Estimated by a model fitted to DFT

{"formula": "P4/nmm SrTiN2(001) on F-43m TiCoSb(110)", "xc": "estimated r2SCAN+rVV10", "work of separation per unit area [J/m^2]": 0.83}
{"formula": "TiTe2(0001)/Pt(100) stack", "xc": "estimated r2SCAN+rVV10", "work of separation per unit area [J/m^2]": 1.79}